ZrMoZn2 in P4/mmm
functional: ML-r2SCAN
interband ε2 (3 eV): 19